Surrogate-model predictions

baddeleyite-type HfO$_{2}$, vanadium interstitial neighboring hafnium-site lutetium | ML-HSE06 (remark: shallow levels aren't counted) | transition level ε(+2/+1) measured down from the CBM 3.01 eV